A fitted model's guesses for known or invented materials

Rb3C3Se2SN3 in P-1 by ML-r2SCAN and r2SCAN+rVV10 → static dielectric constant 5.24
Ta4Ge in I-4 by ML-DFT-r2SCAN → bulk modulus B 205 GPa
Cu2Au5Zn in I4/mmm by ML-DFT-r2SCAN → shear modulus 25.6 GPa
melt-quenched amorphous W27Sc8La2Se63 by ML-r2SCAN+rVV10 (remark: a learned potential made the glass) → formation energy -0.69 eV atom⁻¹